## YPS (P2_13, cubic), (100) surface plane
ML-DFT (r2SCAN) results
ionization potential: 4.73 eV

## SrCaMgS3 (P2/c), (010) surface, from the bulk band edges
ML-DFT (r2SCAN) results
ionization potential: 5.01 eV

## C22H28N4O6 (P-1), (120) surface
ML-r2SCAN+rVV10 results
ionization potential: 5.40 eV

## Sr6Co2In (Immm, orthorhombic), (100) surface plane
ML-DFT (r2SCAN) results
surface energy: 0.48 J/m2

## a-Ge0.14Si0.28Te0.13S0.45
ML-DFT (r2SCAN) results
remark: a learned potential made the glass
static dielectric constant: 7.7

## Bi14MoO24 (I4/m)
ML-DFT (r2SCAN) results
shear modulus: 28.6 GPa

## monolayer Sb2Te3 on Bi(01-12)
ML-r2SCAN+rVV10 with HSE06 band edges results
remark: this method failed a lab check
electron barrier: -0.15 eV

## P4/nmm LaOBr(001) on Cmc21 Ag2GeS3(100)
ML-r2SCAN+rVV10 with HSE06 band edges results
valence offset (film less substrate): -1.62 eV

## AuRhS2 (R-3m, rhombohedral), Ho dopant on an Au site, in the growth that favours it most
ML-r2SCAN+rVV10 with HSE06 band edges results
remark: further charges may be stable
formation energy with Fermi level in mid gap: 3.56 eV

## Ca2HfO4 (P2_1/c, monoclinic)
ML-hybrid DFT (HSE06) results
estimated band gap: 5.75 eV

## Ba2ScAg5S6 (C2/m), neutral Ba vacancy, Ba-rich
ML-DFT (r2SCAN) results
formation energy: 6.23 eV

## SrCa3Au2 (C2/m), (111) surface
ML-DFT (r2SCAN) results
work function: 2.63 eV

## Sr2Y2O5 (P-1)
ML-DFT (r2SCAN) results
bulk modulus: 109 GPa

## B3AsSe2 (P6_3mc, hexagonal), at 300 K
ML-r2SCAN+rVV10 results
isotopically pure lattice thermal conductivity: 148 W/(m K)

## BaY2O4 (Pnma, orthorhombic), at 300 K
ML-DFT (r2SCAN) results
isotopically pure lattice thermal conductivity: 5.6 W/(m K)

## Hf2Nb5Mn (Pmm2, orthorhombic), (100) surface plane
ML-DFT (r2SCAN) results
surface energy: 2.13 J/m2

## Pt(111)–OsB2(110) interface
ML-r2SCAN+rVV10 results
remark: this method failed a lab check
work of separation: 4.14 J/m²

## BeGa2GeS4N8 (P2_1/m, monoclinic)
ML-DFT (r2SCAN) results
hole mass: 1.52 m_e

## La3YS4 (C2/m, monoclinic)
ML-DFT (r2SCAN) results
remark: without LO-TO splitting
highest zone-center phonon: 279 cm-1

## a-Ga0.21Se0.79
an ML model of a learned potential results
density: 4.36 g/cm³

## Mg(0001)–VC(001) interface
ML-r2SCAN+rVV10 results
remark: this method failed a lab check
work of separation: 1.71 J/m²

## C10H18O4S2 (P2_1/c, monoclinic)
ML-DFT (r2SCAN) results
remark: without LO-TO splitting
highest zone-center phonon: 3175 cm-1

## ML PbI2 supported on VTe2
ML-r2SCAN+rVV10 with HSE06 band edges results
remark: this method failed a lab check
electron barrier: 0.61 eV

## amorphous Zr0.6Al0.4O1.8/ML WSe2 insulator-semiconductor interface
ML-r2SCAN with hybrid band edges results
remark: a learned potential made the glass; this method failed a lab check
electron barrier: 1.25 eV